Estimated by a model fitted to DFT

Formula & Case & Method & Association energy (positive means attraction) for Fermi level in the middle of the gap [eV] \\
\hline
baddeleyite (ZrO₂) & defect pair of an oxygen vacancy and interstitial cobalt & estimated HSE & 0.1 \\